Surrogate-model predictions

surrogate HSE06 hybrid DFT predicts that the silicon–cobalt complex (Si_Hf–Coᵢ) in monoclinic HfO₂ (space group P2₁/c) has a binding energy (positive if they attract) (Si_Hf(-2) + Co_i(-1) → Si_Hf–Co_i(-3)) of 0.85 eV.

estimated HSE06 hybrid DFT predicts that the boron–oxygen complex (B_C–O_Si) in zinc-blende SiC has a binding energy (positive if they attract) (between neutral defects) of 2.81 eV.

ML-predicted HSE06 hybrid DFT gives the iron–vacancy complex (Fe_Si–V_Si) in low quartz (SiO₂) a binding energy (positive if they attract) (Fe_Si(+1) + v_Si(0) → Fe_Si–v_Si(+1)) of 1.86 eV.